# Estimates from a network trained on simulations for materials that may not exist (not calculations)

La3PS6 [Cmc21]
functional: ML-r2SCAN+rVV10 and r2SCAN
electron Frohlich coupling: 2.51

AcBe3As3 [No. 148]
functional: ML-r2SCAN shifted to the HSE06 gap
refractive index at 589 nm (across c): 4.13